Values estimated by a neural network for known or invented materials (not first-principles results)

[ML-DFT (r2SCAN)] AlGaSn₁₀S₁₂ (space group #11): formation enthalpy = -0.53 eV/atom
[ML-DFT (r2SCAN)] MnMoGa (space group #62): plasma frequency = 2.67 eV